Output of a DFT surrogate for known or invented materials (not calculations)

ML-r2SCAN predicts that orthorhombic Hf<sub>19</sub>Mg<sub>3</sub>Zr<sub>26</sub>Pd<sub>18</sub> in Amm2 has a shear modulus of 45.3 GPa.
ML-r²SCAN+rVV10 predicts that single-layer ZrS<sub>3</sub> on an Ag(100) electrode has a unrelaxed work of separation of 0.77 J/m².
ML-r²SCAN+rVV10 with HSE06 band edges predicts that Cd(0001) on Sr2TiO4(001) (K2NiF4 structure) has an electron barrier of 0.87 eV.
ML-r²SCAN+rVV10 gives a dilute Y impurity in hexagonal Be in P6<sub>3</sub>/mmc a heat of solution from its element of 2.80 eV.
ML-HSE06 with spin–orbit coupling gives GaAs0.1875Sb0.8125/CdS on InP(001) (remark: this method failed a lab check) an electron barrier from the first layer into the second of -0.62 eV.
ML-r2SCAN predicts that orthorhombic Ca<sub>2</sub>ScGaO<sub>5</sub> (010) in Ima2 has an ionization potential of 6.22 eV.
ML-r2SCAN gives tetragonal Ba<sub>3</sub>SiO<sub>5</sub> in P4/ncc a mean lattice thermal conductivity with one isotope of each element at 300 K by the Boltzmann equation in r2SCAN of 1.26 W/(m K).
ML-r²SCAN with HSE06's shift predicts that La₀.₄₇Te₀.₃₆Hf₀.₁₇O₁.₇₆₅ glass (remark: a learned potential made the glass; this method failed a lab check) has an estimated Tauc gap of 3.89 eV.
ML-HSE06 with spin–orbit coupling gives InAs/Hg<sub>0.5</sub>Zn<sub>0.5</sub>S<sub>0.9375</sub>Se<sub>0.0625</sub>, strained to Si<sub>0.75</sub>Ge<sub>0.25</sub> (001) (remark: this method failed a lab check) an electron barrier from the first layer into the second of -0.09 eV.
ML-r²SCAN+U gives CaV8Ni2O5 in R-3 (remark: without LO-TO splitting) a highest zone-center phonon of 576 cm-1.
ML-DD-RSH-CAM gives Te<sub>Be</sub> in monoclinic ordered BeTe<sub>0.5</sub>Se<sub>0.5</sub> in Cm (remark: further charges may be stable) a transition level above valence band (+1/0) of 1.01 eV.
ML-r²SCAN+U, with HSE06's ε∞ predicts that double perovskite Ba<sub>2</sub>NiWO<sub>6</sub> has a static dielectric constant of 19.7.